Values estimated by a neural network for materials that may not exist (not simulated directly).

formula & space group & system & theory & remark & result \\
\hline
YCuO2 & R-3m & Hg on O's site & ML-HSE & further charges may be stable & (0/1-) thermodynamic transition level above the valence band edge 2.57 eV \\
Ca$_4$AgAl & P4/mmm & - & ML-r²SCAN & - & shear elastic modulus 16.0 GPa \\